* MgTi3C (C2/m): ML-r2SCAN B<sub>0</sub> 106 GPa